ML-r²SCAN gives Pt₃Mg deposited on a-HfO₂, interfacial oxygen 4.5 nm⁻² (remark: a learned potential made the glass) a W_sep (unrelaxed) of 3.3 J/m^2. ML-r2SCAN+rVV10 gives Cu (111) deposited on LiYF₄ (101) (remark: this method failed a lab check) a work of separation of 0.4 J/m^2.